| Compound | Space group | Functional | Result |
|---|---|---|---|
| Sc7Zn3 | Immm | ML-r²SCAN | bulk modulus B 68 GPa |
| CuPd(110) on ZnWO4(010) (wolframite structure) | - | ML-r2SCAN+rVV10 with HSE06 band edges | n-type barrier height 0.89 eV |